Rough figures, taken from calculations and perturbed at random

Formula & System & Functional & Remark & Result \\
\hline
α-quartz GeO2 & Al interstitial migration, q = +1 & approximate DFT (r2SCAN) & - & three-dimensional migration energy 2.81 eV \\
AlN & Ge interstitial migration, q = +4 & approximate DFT (r2SCAN) & In r2SCAN a form with the displaced host atom further from the guest, or the host further rearranged, lies up to 0.5 eV below the lowest compact form & 2D migration barrier in the (0 0 1) plane 2.36 eV \\